Values estimated by a neural network for known or invented materials (not simulated directly)

[ML-r2SCAN and PBEsol+U] La3SnCrS7 in C2/c: static dielectric constant κ = 23.1
[ML-r²SCAN] amorphous Mo83Zr17 oxynitride with 41% N (remark: a learned potential made the glass): DC dielectric constant = 22.6
[ML-r2SCAN+rVV10] Tl4TiO4 in P42/n, (211) surface: surface energy = 0.35 J/m2
[ML-r²SCAN] a-SiO2/a-HfO2 (oxide layer: 50% Be + 50% Y, 10.9×10¹⁴ cations/cm²) (remark: a learned potential made the glass; this method failed a lab check; the HfO2 is largely crystalline): Vt shift = -0.192 V